Cs2S(100)/SrBr2(001), lattice match 2 by ML-r²SCAN+rVV10 with HSE06 band edges => valence-band offset (Cs2S minus SrBr2) 2.6 eV
SrF2(111)/InN(11-20) by ML-r²SCAN+rVV10 with HSE06 band edges => valence-band offset (SrF2 minus InN) -4.3 eV
Pnma Tl2BeF4(001) on F-43m AlP(110) by ML-r²SCAN+rVV10 with HSE06 band edges => valence-band offset (Tl2BeF4 minus AlP) -2.2 eV
Fm-3m LiF(100) on P-4m2 AlInAs2(100) [zincblende (110)] by ML-r²SCAN+rVV10 with HSE06 band edges => valence-band offset (LiF minus AlInAs2) -6.0 eV